Q: What does ML-r2SCAN give for Ce2Zn15Fe13Cu3Ru3 [C2/m]?
A: The wavelength (dip in reflectance) is 476 nm.

Task: estimate the ML-r2SCAN result for intermetallic LaMgRu4 [P6/mmm, #191].
Answer: wavelength (dip in reflectance) 473 nm

Task: estimate the ML-r2SCAN result for Mg4Cu2Si3 [C222].
Answer: wavelength (dip in reflectance) 642 nm

Task: estimate the ML-r2SCAN result for lead tantalum selenide (PbTaSe2) [P-6m2, #187].
Answer: wavelength (dip in reflectance) 518 nm